Calculated results with some random noise added

## diamond cubic Si in Fd-3m, Pt on Si's site next to Zn on Si's site
approximate HSE06 results
neutral binding energy: 2.17 eV

## polar orthorhombic HfO2, Si_Hf-Si_Hf pair
approximate HSE06 results
remark: the host may rearrange around Si_Hf–Si_Hf(+2)
transition level above valence band (+2/+1): 0.74 eV

## GaN in P63mc, interstitial tungsten diffusion, wurtzite, charge +2, unpaired electrons: 2
approximate HSE06 results
hopping barrier for long-range diffusion (within the (0 0 1) plane): 0.95 eV

## α-Al2O3, Hf on Al's site next to Si on Al's site
approximate HSE06 results
0/-2 level, VBM-referenced: 7.52 eV